A (-111) slab of TiBi6O12 (P-1, #2) was studied in ML-DFT (r2SCAN), where its ionization energy equals 5.15 eV. Mg5Ti3In3Hg (Pm-3n, #223) was studied in ML-DFT (r2SCAN), where its shear modulus equals 44.2 GPa. Within ML-DFT (r2SCAN), a (10-14) slab of Ni2S3 (R-3c, #167) is found to have a surface energy of 0.62 J/m². Within ML-hybrid DFT (HSE06), NiSi(AsO4)2 (R3, #146) is found to have an electronic permittivity of 2.97. Within ML-DFT (r2SCAN), ZrInSiWN4 (I41/amd, #141) is found to have a formation energy of -0.78 eV per atom. Within ML-r2SCAN+rVV10, barium hydride chloride (001) (P4/nmm) deposited on germanium(110) (Fd-3m) (remark: this method failed a lab check) is found to have a work of separation of 0.28 J/m². Within ML-r2SCAN+U+rVV10, AmBr2F (Cm, #8) is found to have a shear modulus of 12.8 GPa. the osmium(0001)/tantalum pentoxide (111) (B-type pentoxide structure) interface was studied in ML-r2SCAN+rVV10 (remark: this method failed a lab check), where its work of separation equals 1.42 J/m². Within ML-DFT (r2SCAN), PbSbO2Br (Cmcm, #63) (remark: without LO-TO splitting) is found to have a highest zone-center phonon of 575 cm⁻¹. The neutral silicon vacancy in Ag2CdSiTe4 (I-42m, #121) (at the Si-rich extreme) was studied in ML-r2SCAN+rVV10, where its formation energy equals 2.18 eV. Palladium on the scandium site in Y3Sc5Te6Pd2Se9 (P-1, #2) was studied in an ML model of the study of a defect (r2SCAN, against HSE06's band edges) (remark: further charges may be stable), where its defect's formation energy in mid-gap, under the growth that favours it equals 1.17 eV. Within ML-DFT (r2SCAN), Ca(OH)2 (P212121, #19) is found to have a static dielectric constant of 8.7. A (10-11) slab of Al5N4 (R-3m, #166) was studied in ML-r2SCAN+rVV10, where its surface energy equals 1.76 J/m². Within ML-r2SCAN+rVV10 with HSE06 band edges, single-layer platinum ditelluride contacted by titanium disulfide (remark: this method failed a lab check) is found to have an electron barrier of 1.03 eV. A chromium substitutional on cadmium in CsCdP3O9 (Pnma, #62) (Δμ at the growth limit of lowest defect ΔHf) was studied in ML-r2SCAN with HSE06 band edges (remark: further charges may be stable), where its formation energy with Fermi level in mid gap equals 0.26 eV. N on Se's site in Cd2TeSe (P-4m2) was studied in ML-r2SCAN+rVV10 with HSE06 band edges (remark: further charges may be stable), where its transition level above valence band (0/-1) equals 0.06 eV. amorphous Al90Zr10 oxide was studied in ML-r2SCAN+rVV10 (remark: a learned potential made the glass), where its density equals 3.47 g/cm³. ZrNb2V2O6 (Cmcm, #63) was studied in ML-r2SCAN+U+rVV10, where its formation energy equals -2.60 eV per atom. A (10-11) slab of (S6)(Te3S3) (R3, #146) was studied in ML-r2SCAN+rVV10, where its surface energy equals 0.19 J/m². Within ML-r2SCAN+rVV10 with HSE06 band edges, single-layer zirconium trisulfide contacted by zirconium silicon selenide (remark: this method failed a lab check) is found to have an electron barrier of 0.29 eV. Ag2CaP4O12 (P-1) was studied in ML-hybrid DFT (HSE06), where its estimated band gap equals 4.81 eV. Within ML-hybrid DFT (HSE06), a niobium substitutional on tungsten in WMoSe4 (P-6m2, #187) (remark: further charges may be stable) is found to have a transition level above valence band (0/-1) of 0.11 eV. In0.4375Al0.5625As/In0.125Ga0.875As0.8125Sb0.1875 on InAs(001) was studied in ML-HSE06 + spin-orbit coupling (remark: this method failed a lab check), where its hole barrier from the first layer into the second equals -0.50 eV. Cr2Bi (Fd-3m) was studied in ML-r2SCAN+D4, where its shear modulus equals 30.5 GPa.